Surrogate-model predictions

C-type Y2O3, Zn on the Y sublattice with K occupying one Y site as its nearest neighbour by surrogate HSE06 -> binding energy (positive if they attract) (K_Y(0) + Zn_Y(0) → K_Y–Zn_Y(0)) 1.41 eV
corundum (Al2O3), Mn on Al's site next to N on O's site by ML-estimated HSE06 -> binding energy (positive if they attract) (Fermi level at the conduction band's bottom) -1.03 eV
α-quartz SiO2 in P3221, nearest-neighbour pair of substitutional I on the O site and Sr on the Si sublattice by ML-predicted HSE06 -> binding energy for I_O(+1) + Sr_Si(+1) → I_O–Sr_Si(+2) 3.71 eV
Ag, Zn_Ag + V_Ag complex, fcc by estimated r2SCAN -> activation energy for migration 0.75 eV
wurtzite GaN in P63mc, nearest-neighbour pair of one Zn atom in place of a host Ga atom and Co at an interstitial site by ML-estimated HSE06 (remark: shallow levels aren't counted) -> +1/0 thermodynamic level (from VBM) 1.97 eV
zinc-blende GaAs, Se_As-V_Ga complex by surrogate HSE06 -> binding energy (positive if they attract) (Se_As(+1) + v_Ga(-1) → Se_As–v_Ga(0)) 0.93 eV
cubic Sc2O3 in Ia-3, complex of a Hf atom occupying a Sc site and a Cl atom at an interstitial site by estimated HSE06 (remark: shallow levels aren't counted) -> +1/0 level, VBM-referenced 3.55 eV
BN in F-43m, C_N-Zn_B complex by estimated HSE06 -> fixed-charge binding energy for C_N(0) + Zn_B(-1) → C_N–Zn_B(-1) 0.27 eV
o-HfO2 in Pca21, W on Hf's site next to Zr on Hf's site by ML-HSE06 (remark: shallow levels aren't counted) -> position of the 0/-1 level above the VBM 4.83 eV
zinc-blende ZnTe, interstitial Cr atom in charge state +1 by surrogate r2SCAN -> rate-limiting migration barrier 0.59 eV
rock-salt MgO, Li at a Mg site paired with a K interstitial by surrogate HSE06 -> binding energy of the neutral pair 6.96 eV
InGaZnO4 in P2/m, Sr_In-O_i complex, an ordered alloy by ML-predicted HSE06 (remark: shallow levels aren't counted) -> transition level above valence band (+2/+1) 0.09 eV
diamond cubic Si in Fd-3m, complex of a Fe_Si substitution and In at a Si site by ML-HSE06 (remark: shallow levels aren't counted) -> 0/-1 thermodynamic level (from VBM) 0.93 eV
Ga2O3, mobile interstitial W with charge +4, β-phase by surrogate HSE06 -> diffusion barrier 1.45 eV
baddeleyite (ZrO2), As substituting for Zr and substitutional Sr on the Zr site on neighbouring sites by ML-HSE06 -> association energy for As_Zr(-1) + Sr_Zr(-2) → As_Zr–Sr_Zr(-3) 0.05 eV
ZnO, Ar interstitial carrying total charge 0, wurtzite by ML-predicted r2SCAN -> kinetic barrier to long-range diffusion 0.68 eV